ML estimates:

Calculations on CaB6 (calcium hexaboride) [Pm-3m, #221] with ML-r²SCAN yield an rms Fermi velocity ⟨v_F²⟩^(1/2) of 4.43 ×10⁵ m/s.
Calculations on Y2BaS4 [Pnma, #62] with ML-r²SCAN+rVV10 yield a maximum longitudinal phonon frequency at the Gamma point of 348 cm^-1.